Approximate values: calculated results with some random noise added.

Modelling the interface between Al0.5Ga0.5As and the GaAs(001) substrate with approximate DFT (r2SCAN), one finds that the conduction band offset (Al0.5Ga0.5As less GaAs) is about 0.43 eV.
Note that the approximate hybrid DFT (HSE06) binding energy (positive if they attract) (Fermi level at the valence band's top) for P on In's site next to Zn on In's site in zinc-blende InP (F-43m) is 0.7 eV.
Q: What is the approximate r²SCAN+rVV10 with HSE06 band edges hole barrier from the lower sheet into the upper for a Cu2WS4/GaS van der Waals heterostructure (remark: this method failed a lab check: barrier for holes)? A: about -0.14 eV.
Checked the approximate DFT (r2SCAN) energy relative to the main interface site (in place of Al, in the interior of Al0.25Ga0.75As) for substitutional Si on the Al or Ga site at the Al0.25Ga0.75As/GaAs(001) heterointerface (incorporated dose: 1.56x10^14 at/cm2) and got 0.01 eV.
Density functional theory with approximate hybrid DFT (HSE06) puts the transition level above valence band (0/-1) for the Ge(C)–C(i) pair in diamond (carbon) at 2.80 eV.
Applied to the Hf(Si)–Si(N) pair in β-silicon nitride (remark: Hf_Si–Si_N(+3) may not be converged), approximate hybrid DFT (HSE06) gives the transition level below conduction band (+3/+1) as 3.71 eV.
